formula; space group; case; functional; remark; result
Yb2Te3; P61; Te migration by the interstitial mechanism, path: the easiest; ML-r2SCAN+rVV10 on a learned potential's paths; -; migration barrier 0.28 eV
Rb2PdAg2; R-3m; (0001) surface; ML-RPBE; -; adsorption energy of S by RPBE -1.17 eV
WO3(001) with a NdSb(100) overlayer; -; -; ML-r2SCAN+rVV10; this method failed a lab check; work of separation 0.97 J/m²
Y2Ti3Mo5O24; P3; -; ML-r2SCAN+rVV10; -; mean electron effective mass 4.1 electron masses
WRh3 deposited on GaAs(001); -; -; ML-r2SCAN with HSE06 band edges; this method failed a lab check; electron barrier 0.68 eV
melt-quenched amorphous arsenic-antimony-selenium (16 at.% As, 51 at.% Sb and 33 at.% Se); -; -; ML-r2SCAN+rVV10; a learned potential made the glass; Young's modulus 26.0 GPa
Ta2Se/MoSe2 monolayer junction; -; -; ML-r2SCAN+rVV10; -; unrelaxed work of separation 0.35 J/m²
Cs3Sb5Ag4; I-4m2; -; ML-r2SCAN+rVV10; -; shear modulus 12.6 GPa
Mg3Ru4Ta; I4/mmm; -; ML-r2SCAN; -; formation energy -0.17 eV per atom
SnSi7N10; Pc; -; ML-HSE06; -; predicted band gap 3.95 eV
Ag2AsSe3; P-1; (010) surface, from the bulk band edges; ML-HSE06; -; ionization potential 5.73 eV
TlK3Br4(105); I4/mmm; from the bulk band edges; ML-r2SCAN+rVV10; -; ionization potential 5.30 eV
PdCu6GaSc3Sr; Pmm2; -; ML-r2SCAN; -; shear modulus 30.2 GPa
ReTlO4; Pbcn; -; ML-r2SCAN+U and PBEsol+U; -; electronic permittivity 3.86
Dy2OS2; P2_1/c; -; ML-r2SCAN; -; mean electron effective mass 2.31 electron masses
AlIn4Y5; P4/mmm; -; ML-r2SCAN; -; plasma frequency 3.39 eV